Estimates, from a fitted model

# ML-estimated band-gap energy [eV]
AlN0.7Sb0.3, 1.4
potassium cesium zinc arsenide (K0.05Cs0.95Zn4As3), 0.9
CaNiSe0.05S1.95O8, 4.7
Ca4Ge3S9Cl2, 3.0
Pr2Ge2O7, 4.7
Cs2GeHgO4 [P21/c, #14], 3.2
Al0.64Tl0.0975In0.0325Ga0.23N, 3.7
BaYGe4N7 [P63mc, #186], 3.5